Estimates, from a fitted model

# ML-estimated bandgap [eV]; ML-estimated thermal conductivity [W/(m K)]
Fm-3m LiBiSe2: 0.23, 0.83
KFe(MoO₄)₂: 2.23, 2.67
LiNaSeO₄: 5.06, 1.98
Na₂O₀.₂S₀.₈: 2.59, 3.91
Er₂SiBr₂: 0.60, 1.86
LuFe₂Te₄: 0.04, 1.46
P21/c Li5.94K0.06YB3O9: 6.54, 2.62
CuTiS₃: 0.69, 1.44
SeAsGeGa: 1.19, 8.4
GeSe0.1S0.9: 1.55, 1.46
YbKO₂: 4.47, 4.29
Gd₀.₈Sc₁.₂Se₃ (No. 63): 1.18, 1.28
NdNi₀.₉₆Sb₀.₈Bi₀.₂: 0.14, 1.88
La₆Pr₂ScPS₁₆: 2.13, 0.86
Mg₀.₇Zn₀.₃S (No. 186): 4.49, 5.7
Rb₂TlAgBr₆: 1.56, 0.418
CsSn0.94Ge0.06Br3: 1.79, 0.499
RbCu₂O₃: 1.20, 3.68
La₀.₉₃₉P₀.₀₇₁₂Cr₀.₀₁₇₈O₁.₉₇₂: 2.93, 2.83
KBeTa₃O₉ (No. 19): 4.06, 1.85
Y₃Co₅Se₁₂: 0.37, 1.82
Na₃Yb₃ZnS₇: 2.42, 1.75
NaYS₁.₆O₀.₄: 4.02, 3.03
MnGe₂O₄: 3.14, 4.02
Al1.8In0.2Ru: 0.33, 7.9
Li₂TiSeO₆: 3.62, 2.82
Sn₂Sb₂S₃O₂: 1.49, 1.28
NaGa(SiTe₃)₂: 1.27, 0.74
Ga₀.₁Sc₀.₉CuCa₀.₀₅O₂: 3.76, 4.06
Cu0.86OZn0.14: 1.58, 3.83
Ba₂ZnCu₂(SO)₂ (No. 139): 2.57, 1.58
Li2In1.9Ga0.1GeS6: 3.42, 2.29